Machine-learning estimates, not calculations

- Na(110) on top of Th(110): ML-r2SCAN+rVV10 W_sep 0.9 J/m2
- Cmcm TaB(010) on Pnma Ir2Si(001): ML-r2SCAN+rVV10 W_sep 5.6 J/m2
- Cu₃TaS₄(100) on top of MgTe(112̄0): ML-r2SCAN+rVV10 W_sep 0.6 J/m2
- monoclinic Al₂O₃(100) on top of PdSe₂(001): ML-r2SCAN+rVV10 W_sep 0.4 J/m2
- TaB₂(101̄1) on top of In₂Si₂O₇(010): ML-r2SCAN+rVV10 (remark: this method failed a lab check: work of separation) W_sep 1.4 J/m2
- C-terminated Ti₃AlC(001) with a Ta(110) overlayer: ML-r2SCAN+rVV10 (remark: this method has passed no lab check, and failed one on pairs that react) W_sep 4.2 J/m2
- F-43m GaAs(111)B on P-3m1 La2O2Se(0001): ML-r2SCAN+rVV10 W_sep 1 J/m2
- NbBO₄(110) on top of tetragonal BaTiO₃(210): ML-r2SCAN+rVV10 W_sep 1.1 J/m2
- LaPb₃(110) on top of LaPd₃(110): ML-r2SCAN+rVV10 W_sep 2.4 J/m2
- F-43m BeSe(100) on Fd-3m Ge(100): ML-r2SCAN+rVV10 W_sep 0.8 J/m2
- CaTi₂O₄(001) on top of TaNi₃(100): ML-r2SCAN+rVV10 W_sep 2.7 J/m2
- LaCu₂(101̄1) on top of Ge₂As₂Te₅(0001): ML-r2SCAN+rVV10 (remark: this method failed a lab check: work of separation) W_sep 1.4 J/m2